Machine-learning estimates, not calculations

## cubic Sc2O3 in Ia-3, Ba on Sc's site next to C on O's site
ML-predicted HSE06 results
E_bind for Ba_{Sc}[1-] + C_{O}[2-] -> (Ba_{Sc}–C_{O})[3-] (positive if bound): -0.87 eV

## C in Fd-3m, complex formed by vanadium at a substitutional site and a lithium interstitial defect
ML-estimated HSE06 results
E_bind for neutral pair from neutral constituents (positive if bound): 3.37 eV

## ordered Hf0.5Zr0.5O2 in Pc, complex formed by carbon substituting for oxygen and strontium substituting for zirconium, ordered alloy
ML-predicted HSE06 results
E_bind for C_{O}[4+] + Sr_{Zr}[2-] -> (C_{O}–Sr_{Zr})[2+] (positive if bound): 1.9 eV

## sinoite (Si2N2O), complex formed by tin substituting for silicon and a cobalt interstitial defect
ML-estimated HSE06 results
E_bind for neutral pair from neutral constituents (positive if bound): 1.28 eV

## 3C-SiC, complex formed by phosphorus substituting for silicon and a chlorine interstitial defect
ML-HSE06 results
E_bind for P_{Si}[1+] + Cl_{i}[1-] -> (P_{Si}–Cl_{i})[0] (positive if bound): 0.64 eV

## alpha-Al2O3, complex formed by niobium substituting for aluminum and tantalum substituting for aluminum
ML-estimated HSE06 results
E_bind for Nb_{Al}[1-] + Ta_{Al}[2-] -> (Nb_{Al}–Ta_{Al})[3-] (positive if bound): 1.37 eV

## h-BN, complex formed by indium substituting for boron and silicon substituting for nitrogen
ML-estimated HSE06 results
E_bind for In_{B}[0] + Si_{N}[0] -> (In_{B}–Si_{N})[0] (positive if bound): 1.39 eV

## w-AlN, complex formed by zinc substituting for aluminum and zirconium substituting for aluminum
surrogate HSE06 results
E_bind for Fermi energy at mid-gap (positive if bound): 0.67 eV

## bixbyite In2O3 in Ia-3, complex formed by arsenic substituting for indium and a hydrogen interstitial defect
surrogate HSE06 results
E_bind for As_{In}[0] + H_{i}[1+] -> (As_{In}–H_{i})[1+] (positive if bound): 0.76 eV

## monoclinic ZrO2 in P21/c, C on Zr's site next to Ge on Zr's site
estimated HSE06 results
E_bind for C_{Zr}[2+] + Ge_{Zr}[1+] -> (C_{Zr}–Ge_{Zr})[3+] (positive if bound): 0.79 eV

## monoclinic HfO2, complex formed by barium substituting for hafnium and a potassium interstitial defect
ML-estimated HSE06 results
E_bind for Fermi energy at mid-gap (positive if bound): 0.78 eV

## wurtzite GaN in P63mc, complex formed by cadmium substituting for gallium and copper substituting for gallium
ML-estimated HSE06 results
E_bind for neutral pair from neutral constituents (positive if bound): 0.41 eV